Estimates, from a fitted model

# ML-estimated band gap [eV]
Tl0.75K0.25TbSe2 (thallium potassium terbium selenide) 1.65
AgNaSe4 (silver sodium selenide) 1.64
C9.6H7N0.4 2.56
Cs0.3Na0.7AgO 1.91
Ca5H3Br4Cl3 5.51
Pb0.98Sr0.02Te (lead strontium telluride) 0.34
Ga0.9Fe0.1Br2 (gallium iron bromide) 3.01
Cs2PdBr4 (cesium palladium bromide) 1.95
BeS0.98Te0.02 (F-43m) 4.09
Pr5P2S9Cl3 2.80
V4Fe1.88Cr0.12O13 (vanadium iron chromium oxide) 1.87
NaGa0.14Sc0.86Te2 (sodium gallium scandium telluride) 1.20
BeKS4As 2.75
PO 4.95
Cs2Cu3I8 (cesium copper iodide) 1.80
Te0.96Cu1.8O0.04 1.03
Sc2P3BO12 6.61
BiSbYO4Cl0.85Br0.15 2.28
C10H8Cl3NSeS 2.59
Sr2ErTaO6 4.60
LiScSe2 (lithium scandium selenide) 2.17
Dy0.8Nd0.2FeO3 (dysprosium neodymium iron oxide) 2.00
La3WBr2.85Cl0.15O6 3.61
Rb2NaTaS4 (rubidium sodium tantalum sulfide) 3.21
Hg0.6Cd0.4Zn4O4S 2.15
Li0.9Na0.1SbTe2 0.34
La3Si2IO8 (C2/c) 5.05
Ge0.23Sn0.77Sb4Te7 0.35
Hf0.8Ge0.2O2 5.69
Ca6.6Sr0.4CuPt2O12 1.93
KLi3Nb2Se12 (potassium lithium niobium selenide) 1.59
Sr3Cu20Te13 (strontium copper telluride) 0.81